Rough figures, taken from calculations and perturbed at random

α-Al2O3, one Si atom in place of a host Al atom and the C_O substitutional defect side by side
functional: approximate HSE06
(0/-1) level measured from the valence band maximum: 4.79 eV